Surrogate-model predictions

## Fe(110) [Im-3m] grown on CrB4(101) [Pnnm]
ML-predicted r2SCAN+rVV10 results
work of separation: 4.32 J/m²

## Pm-3m TmIn3(100) on I-4 BAsO4(100)
ML-predicted r2SCAN+rVV10 results
remark: this method failed a lab check: work of separation
work of separation: 1.65 J/m²